Provenance: each value below was estimated by a machine-learned model emulating the named method, and none was calculated or measured. Some random noise has been added.

Checked the ML-estimated DFT (r2SCAN) segregation energy for hafnium at an interstitial site at the interface of SiGe(100) with an overlayer of Be (hcp) (remark: an idealized interface) and got about -2.6 eV.
The ML-estimated DFT (r2SCAN) value of the segregation energy (final minus initial energy as the dopant leaves the semiconductor interior for the best interface site) for one zirconium atom in an interstitial position at the interface of Si(100) with an overlayer of TaYO4 (remark: an idealized interface; a learned potential made the glass) is about -1.61 eV.
The segregation energy (final minus initial energy as the dopant leaves the semiconductor interior for the best interface site) that ML-estimated DFT (r2SCAN) assigns to the WNi4/Si(100) heterointerface hosting a substitutional arsenic atom (remark: an idealized interface) is -0.8 eV.
The ML-estimated DFT (r2SCAN) prediction for the segregation energy (minimum dopant energy over interface sites minus its energy within the semiconductor) of substitutional tin on the Ge site located at the Ge(100)/PdCu boundary (remark: an idealized interface) is about -0.5 eV.
